Estimates for ideal, clean interfaces

ML-estimated r2SCAN+rVV10 run on Ti2O(01-11)/cubic C(111) (remark: this method failed a lab check: work of separation) finished: separation work = 5.34 J m⁻²
ML-estimated r2SCAN+rVV10 run on Rh2P(111)/Ba2HfS4(001) (remark: this method failed a lab check: work of separation) finished: separation work = 1.09 J m⁻²
ML-estimated r2SCAN+rVV10 run on Mo(110)/Pd3Te2(021) finished: separation work = 3.3 J m⁻²
ML-estimated r2SCAN+rVV10 run on NiSi(011)/Ti3O(10-10) finished: separation work = 3.77 J m⁻²
ML-estimated r2SCAN+rVV10 run on Nb(110)/Ta5B6(010) finished: separation work = 5.89 J m⁻²
ML-estimated r2SCAN+rVV10 run on NdBO3(101)/Zr3GeO8(001) finished: separation work = 1.57 J m⁻²
ML-estimated r2SCAN+rVV10 run on Cmcm ScGe(111) on Pcca BiGaO3(001) (remark: this method failed a lab check: work of separation) finished: separation work = 1.3 J m⁻²
ML-estimated r2SCAN+rVV10 run on interface between CuAu(101) and KCl(110) (rock salt structure) (remark: this method failed a lab check: a work of adhesion's change between two substrates) finished: ideal work of separation (W_sep) = 0.49 J m⁻²
ML-estimated r2SCAN+rVV10 run on YPt2(100)/ScRh3(100) finished: separation work = 3.91 J m⁻²
ML-estimated r2SCAN+rVV10 run on interface between Ce(001) and Mo2C(110) (ζ-Fe2N structure) (remark: this method has passed no lab check, and failed one on pairs that react) finished: ideal work of separation (W_sep) = 3.95 J m⁻²
ML-estimated r2SCAN+rVV10 run on P4/mmm Ba2Nb5O9(001) on Pm-3m CsAu(100) (remark: this method failed a lab check: work of separation) finished: separation work = 0.71 J m⁻²
ML-estimated r2SCAN+rVV10 run on Sm2O2Te(101)/AlP(111)B finished: separation work = 0.7 J m⁻²
ML-estimated r2SCAN+rVV10 run on Fd-3m NdMg2(110) on Fm-3m RbBr(110) (remark: this method failed a lab check: work of separation) finished: separation work = 0.49 J m⁻²
ML-estimated r2SCAN+rVV10 run on P4/mmm FePd(101) on P63/mcm Nb5N6(0001) finished: separation work = 2.56 J m⁻²
ML-estimated r2SCAN+rVV10 run on LiZnP(110)/HoN(100) finished: separation work = 0.88 J m⁻²
ML-estimated r2SCAN+rVV10 run on Cu2GeTe3(010)/Ti2GaN(10-10) finished: separation work = 1.18 J m⁻²
ML-estimated r2SCAN+rVV10 run on SmRh(111)/Sb2Te(0001) finished: separation work = 2.19 J m⁻²
ML-estimated r2SCAN+rVV10 run on Pnma Ni2Si(100) on Im-3m W(100) finished: separation work = 5.6 J m⁻²
ML-estimated r2SCAN+rVV10 run on R-3c Fe2O3(10-11) on F-43m YNiSb(110) finished: separation work = 2.3 J m⁻²
ML-estimated r2SCAN+rVV10 run on Bi(0001) on TiSi2(111) (C54 structure) (remark: this method has passed no lab check, and failed one on pairs that react) finished: ideal work of separation (W_sep) = 0.62 J m⁻²
ML-estimated r2SCAN+rVV10 run on R-3m Y2C(0001) on Cmc21 Bi2SiO5(110) (remark: this method failed a lab check: work of separation) finished: separation work = 3.45 J m⁻²
ML-estimated r2SCAN+rVV10 run on R32 Ni3Se2(10-11) on Fm-3m Fe3Si(110) finished: separation work = 2.14 J m⁻²
ML-estimated r2SCAN+rVV10 run on Ta(111)/AlP(110) (remark: this method failed a lab check: work of separation) finished: separation work = 3.11 J m⁻²
ML-estimated r2SCAN+rVV10 run on Fm-3m Cu(111) on Fm-3m Ag(110) finished: separation work = 2.4 J m⁻²
ML-estimated r2SCAN+rVV10 run on Cs2S3(010)/GeSe(001) finished: separation work = 0.33 J m⁻²
ML-estimated r2SCAN+rVV10 run on tetragonal GeO2(110)/CuScO2(11-22) finished: separation work = 1.56 J m⁻²
ML-estimated r2SCAN+rVV10 run on Cu3Au(100)/TiO2(100) [P4_2/mnm] (remark: this method failed a lab check: work of separation) finished: separation work = 1.07 J m⁻²
ML-estimated r2SCAN+rVV10 run on Gd2BiO2(001)/LaRh2(110) finished: separation work = 2.77 J m⁻²
ML-estimated r2SCAN+rVV10 run on Pmmn Cu3Al(001) on Fm-3m NaBr(100) (remark: this method failed a lab check: work of separation) finished: separation work = 0.52 J m⁻²
ML-estimated r2SCAN+rVV10 run on P63/mmc AuSn(0001) on P63mc CdSe(0001)A (remark: this method failed a lab check: work of separation) finished: separation work = 1.1 J m⁻²
ML-estimated r2SCAN+rVV10 run on TiGa3(001)/ZnGa2S4(100) (remark: this method failed a lab check: work of separation) finished: separation work = 1.37 J m⁻²
ML-estimated r2SCAN+rVV10 run on Pm-3m Ca3PN(100) on P4/nmm BaHCl(001) finished: separation work = 0.48 J m⁻²